Neither calculated nor measured, every value below is a machine-learned model's estimate of what the named method would find. Some random noise has been added.

Turning to a single Fe interstitial at the interface of Si(001) with an overlayer of Sb (remark: an idealized interface), the ML-predicted r2SCAN segregation energy amounts to about -0.46 eV.
With the ML-predicted HSE06 functional, the binding energy (cost of moving the two defects far apart, all species neutral) for silicon containing Ta on the Si sublattice and substitutional Ru as nearest neighbours works out to about 2.17 eV.
[ML-predicted HSE06] The neutral-pair binding energy for the 1NN complex of substitutional Ag on the Ti site with a single Zr atom replacing Ti in rutile TiO2 is 0.04 eV.
The ML-predicted r2SCAN prediction for the dopant segregation energy (best interface site relative to the semiconductor interior, negative if the interface is preferred) of F at an interstitial site at the buried interface of WSi2 (MoSi2 type)-covered Ge(001) (remark: an idealized interface) is -1.3 eV.
The bulk-to-interface segregation energy obtained with ML-predicted r2SCAN for a single Zn interstitial at the plane of contact between amorphous TaYO4 and Si(001) (remark: an idealized interface; a learned potential made the glass) is -0.95 eV.
ML-predicted HSE06 puts the pair stabilization energy (energy saved by combining two neutral defects into a neutral complex) for one P atom in place of a host O atom with Cd on the Sc sublattice as its nearest neighbour in bixbyite Sc2O3 at 1.3 eV.
In the case of Zn(0001) on CrB-type TaB(111) with an amount of B equivalent to 3/4 ML between them (remark: this method has passed no lab check, and failed one on pairs that react), the interfacial work of separation (both surfaces relaxed, impurity retained by the one that binds it more strongly) from ML-predicted r2SCAN+rVV10 is 1.6 J/m2.
[ML-predicted r2SCAN+rVV10] The impurity-modified work of separation for TiN(001) deposited over 5.3e14 atoms/cm² of Ti on TiO2-ended SrTiO3(001) (cubic perovskite structure) (remark: this method failed a lab check: a work of adhesion's change between two substrates) is 1.9 J/m2.
For a system consisting of the vacancy-dopant cluster Mg2SbV in Ge (Fd-3m), the ML-predicted HSE06 full dissociation energy (cost of separating the cluster into a vacancy and individual dopants, all neutral) is 4.50 eV.
For the neutral-interstitial binding energy of Si (Fd-3m) containing the Ti interstitial attached to a cluster of three Al substituted next to a vacancy, ML-predicted HSE06 yields about 1.8 eV.
The ML-predicted r2SCAN functional places the segregation energy per dopant atom for Zn on the Ge sublattice at the boundary between Ge(001) and a film of La5Si3 (remark: an idealized interface) at -1.59 eV.
The ML-predicted HSE06 functional places the pair binding strength (energy by which the neutral pair lies below its separate neutral constituents) for the W_i defect directly beside the Pd interstitial in bulk 2H-MoS2 at about 0.8 eV.
At the ML-predicted r2SCAN level, the bulk-to-interface transfer energy (dopant energy at the best interface site minus that in the semiconductor) for an interface between La (fcc) and Si(110) containing the Hf interstitial (remark: an idealized interface) is -2.6 eV.
ML-predicted HSE06 | a dopant-vacancy complex of composition Te3MgV in Ge (remark: all defects neutral) | cumulative binding energy | 8.6 eV
The ML-predicted r2SCAN result for the best-site segregation energy (interface minus semiconductor interior) of As on the Si sublattice at an interface site in the amorphous Sc2O3/Si3Ge(001) stack (remark: an idealized interface; a learned potential made the glass) is about -0.7 eV.
The ML-predicted r2SCAN result for the segregation energy (final minus initial energy as the dopant leaves the semiconductor interior for the best interface site) of a substitutional Mg atom at the plane of contact between Gd and SiGe(001) (remark: an idealized interface) is -2.08 eV.
